These calculated values have been blurred a little, so none is exact

formula  symmetry  system  method  remark  result
SnO  P4/nmm  migration of interstitial platinum, tetragonal, charge 0  approximate HSE06  -  migration barrier (within the (0 0 1) plane) 0.67 eV
rhombohedral LiTaO3  -  C interstitial with charge -2  approximate r2SCAN  The lowest form's or the saddle's largest moves, in the smaller cell and then in HSE06, add up to over 0.8 Å, so HSE06's value is less sure  activation energy for migration (in all three dimensions) 0.84 eV
LaAlO3  R-3c  Au atom at an interstitial site in charge state +3, rhombohedral  approximate HSE06  -  migration barrier (in all three dimensions) 2.79 eV
bulk 2H-WSe2  -  Ru interstitial with charge 0, unpaired electrons: 2  approximate r2SCAN  -  migration barrier (within the (0 0 1) plane) 0.3 eV
BN  -  Hf(i), q = +4, zinc-blende  approximate r2SCAN  -  migration barrier (in all three dimensions) 4.1 eV
CaF2  Fm-3m  interstitial aluminum diffusion, fluorite-type, charge +3  approximate r2SCAN  2 of the search's elastic bands or relaxations gave no result, which could hide a lower path  migration enthalpy (in all three dimensions) 1.37 eV
BeO  P63mc  interstitial H diffusion, wurtzite, charge -1  approximate HSE06  -  migration barrier (within the (0 0 1) plane) 1.27 eV
3C-SiC  -  +1 state of Se on Si moving with a neighbouring V_Si, unpaired electrons: 1  approximate r2SCAN  -  rate-limiting migration barrier (in all three dimensions) 6.44 eV
β-Ga2O3  -  -3 state of Sc_Ga + V_Ga complex  approximate r2SCAN  r2SCAN's barrier changed by -0.47 eV from the smaller supercell to the larger, so it may not be converged in the cell's size  energy barrier for diffusion (excluding formation) (along [0 1 0]) 1.95 eV
Cu2O  Pn-3m  Ge migration by the interstitial mechanism, cuprite, charge 0  approximate HSE06  The lowest form's or the saddle's largest moves, in the smaller cell and then in HSE06, add up to over 0.8 Å, so HSE06's value is less sure  long-range migration barrier (in all three dimensions) 0.98 eV
YOF  -  Ag on interstitial sites in charge state +1, rhombohedral  approximate HSE06  -  kinetic barrier to long-range diffusion (in all three dimensions) 3.1 eV
SiGe, ordered as zinc blende (the real alloy is random)  -  F atom at an interstitial site in charge state +1  approximate r2SCAN  At the lowest form or the saddle a carrier is only weakly bound, and spreads over much of the supercell  hopping barrier for long-range diffusion (in all three dimensions) 1.08 eV